triclinic ZnSnO3 (zinc tin oxide) (space group P-1), (10-1)-oriented surface, from the bulk band edges
functional: ML-DFT (r2SCAN)
electron affinity χ: 5.4 eV

monoclinic Rb2Fe2Si3Pt2C4 (space group Cm)
functional: ML-DFT (r2SCAN)
effective electron mass in the c direction: 1.2 m_0

monoclinic Co3Au3Si4 (cobalt gold silicide) (space group Pm)
functional: ML-DFT (r2SCAN)
ratio of absorption cross-section to particle volume for a small sphere suspended in water at wavelengths of 400 to 700 nm: 12 μm²/μm³

monoclinic Ca3VPu2N6 (calcium vanadium plutonium nitride) (space group C2/m)
functional: ML-DFT (r2SCAN)
interband contribution to ε2 at 0.5 eV: 10